Machine-learning estimates, not calculations

Calculations on P21/c Co2Al9(001) on F-43m LiAlGe(110) with ML-r²SCAN+rVV10 (remark: this method failed a lab check: work of separation) yield a work of interfacial separation of 1.81 J m-2. With ML-r²SCAN+rVV10, we obtain for α-Ti3AlC2(0001) on hexagonal ruthenium(10-10) a work of interfacial separation of 5.53 J m-2. Calculations on anti-ThCr2Si2-type La2BiO2(101) on cubic gallium phosphide (100) with ML-r²SCAN+rVV10 (remark: this method failed a lab check: work of separation) yield a work of interfacial separation of 1.1 J m-2. Calculations on orthorhombic ruthenium diboride (001) on tetragonal tin(101) with ML-r²SCAN+rVV10 yield a work of interfacial separation of 2.84 J m-2. With ML-r²SCAN+rVV10, we obtain for tetragonal BaNb7O9(001) on silica(100) [P41212] (remark: this method failed a lab check: work of separation) a work of interfacial separation of 2.34 J m-2. With ML-r²SCAN+rVV10, we obtain for hexagonal titanium(0001) on orthorhombic SrCaGe(100) (remark: this method failed a lab check: work of separation) a work of interfacial separation of 1.46 J m-2. With ML-r²SCAN+rVV10, we obtain for orthorhombic Ag3Sn(100) on tetragonal platinum(II) sulfide (110) (remark: this method failed a lab check: work of separation) a work of interfacial separation of 1.59 J m-2. With ML-r²SCAN+rVV10, we obtain for hexagonal cobalt(0001) on hexagonal ruthenium(0001) a work of interfacial separation of 4.7 J m-2.